Surrogate-model predictions

* Ca(001) on top of CoSi2(111): ML-r²SCAN+rVV10 (remark: this method has passed no lab check, and failed one on pairs that react) work of separation 2.6 J m-2
* NbIr(101) [P4/mmm]/Ag2ZnSnS4(110) [I-42m] stack: ML-r²SCAN+rVV10 (remark: this method failed a lab check: work of separation) work of separation 2.3 J m-2
* Ta2Ni(110) [I4/mcm]/Lu(10-10) [P63/mmc] stack: ML-r²SCAN+rVV10 work of separation 3.9 J m-2
* Pd(111) on top of ZrN(110): ML-r²SCAN+rVV10 (remark: this method has passed no lab check, and failed one on pairs that react) work of separation 3.8 J m-2
* R-3m AgInO2(01-12) on P4/nmm BaZrN2(001): ML-r²SCAN+rVV10 work of separation 1 J m-2
* NbTe4(100) [P4/mcc]/CrO2(110) [P42/mnm] stack: ML-r²SCAN+rVV10 work of separation 0.8 J m-2
* F-43m GaN(111)B on P63/mmc BN(0001): ML-r²SCAN+rVV10 work of separation 0.5 J m-2
* NbGa3(101) [I4/mmm]/MnIr(110) [P4/mmm] stack: ML-r²SCAN+rVV10 work of separation 3.9 J m-2